Surrogate-model predictions

- cubic Y$_2$O$_3$, $\mathrm{F_{i}}$-$\mathrm{Cl_{O}}$ associate: estimated HSE06 hybrid DFT (remark: shallow levels aren't counted) (-1/0) defect level above the top of the valence band 5.32 eV
- wurtzite AlN, $\mathrm{Na_{i}}$-$\mathrm{Be_{Al}}$ associate: ML-predicted HSE06 hybrid DFT (remark: shallow levels aren't counted) (0/+1) defect level above the top of the valence band 0.38 eV